Estimates, from a fitted model

Columns: ML-estimated second-order elastic constant C12 [GPa]; ML-estimated melting temperature T_m [K]; ML-estimated formation enthalpy [eV/at.]
LaCaGa₀.₇₅In₀.₂₅ 23.4, 1200, -0.48
Cs₂AgBiF₆ (Fm3̄m, No. 225) 34.7, 950, -2.38
NbO₃Tl 65, 1300, -2.29
Fe₀.₅₅Pd₀.₄₅ 102, 1500, -0.11
cesium zinc trifluoride 34.0, 990, -2.86
Cu₀.₇₈Au₀.₂₂ 127, 1200, -0.06
Ce₃Ni₂₉Al₄B₁₀ (P4/nmm, No. 129) 131, 1600, -0.43
La₀.₉₈Y₀.₀₂N₀.₉₄ 80, 2300, -1.59
YbGa₃ 31.5, 1100, -0.47
YbTl₃ 36.4, 1000, -0.31
Ge₁.₈Sb₀.₂Os 107, 1600, -0.14
TaZr₀.₂B₁.₇₂ 147, 3300, -0.81
Rb₂DyAgCl₆ 16.8, 910, -2.12
Tb₀.₂₅Dy₀.₇₅ 25.9, 1500, -0.06
Be2Al4Ga2O11 136, 2000, -3.10
IrTeIS₃ 22.0, 960, -0.27
La0.9Y0.1 21.1, 1200, -0.05
Ca₀.₁₂Mn₂.₄₃Al₁.₉₈Fe₀.₄₇Si₂.₄Ge₀.₆O₁₂ 111, 1600, -2.83
cobalt diboride 183, 1700, -0.19
NbCrMo (Im3̄m, No. 229) 175, 2200, -0.03
ZnCuMoO₅ 66, 1400, -1.66
Na₂BeCu₂Pt₂F₁₆ 26.1, 790, -2.14
aluminum monoselenide 28.4, 1400, -0.98
Fe0.71Zn2.13O4 111, 1300, -1.54